{"formula": "Al₄TlCr₂InSe₁₂", "sg": "P3, no. 143", "xc": "ML-DFT (r2SCAN)", "elastic stiffness constant C44 [GPa]": 13}
{"formula": "Hf₃SbC₂", "sg": "P6₃/mmc, no. 194", "xc": "ML-DFT (r2SCAN)", "elastic stiffness constant C44 [GPa]": 117}
{"formula": "Ti₃Ni₄Sb₄", "sg": "I-42m, no. 121", "xc": "ML-DFT (r2SCAN)", "elastic stiffness constant C44 [GPa]": 67}
{"formula": "Tm₂RhAl₈", "sg": "P4/mmm, no. 123", "xc": "ML-DFT (r2SCAN)", "elastic stiffness constant C44 [GPa]": 73}
{"formula": "Sr2ZnSn3", "sg": "Cm", "xc": "ML-DFT (r2SCAN)", "elastic stiffness constant C44 [GPa]": 25}
{"formula": "CaYPtCu", "sg": "Amm2, no. 38", "xc": "ML-DFT (r2SCAN)", "elastic stiffness constant C44 [GPa]": 29}
{"formula": "Mn2NiCuO6", "sg": "P21/c", "xc": "ML-r2SCAN+U", "elastic stiffness constant C44 [GPa]": 95}
{"formula": "Mn₂BiRu", "sg": "I4₁/acd, no. 142", "xc": "ML-DFT (r2SCAN)", "elastic stiffness constant C44 [GPa]": 30}
{"formula": "H₂SeO₃", "sg": "P2₁2₁2₁, no. 19", "xc": "ML-r2SCAN+rVV10", "elastic stiffness constant C44 [GPa]": 14}
{"formula": "As₄SiSe₈", "sg": "R3m, no. 160", "xc": "ML-DFT (r2SCAN)", "elastic stiffness constant C44 [GPa]": 10}
{"formula": "Ca3MoO6", "sg": "C2/m", "xc": "ML-DFT (r2SCAN)", "elastic stiffness constant C44 [GPa]": 60}
{"formula": "Sc₈Si₃BiTe₄", "sg": "R-3m, no. 166", "xc": "ML-DFT (r2SCAN)", "elastic stiffness constant C44 [GPa]": 54}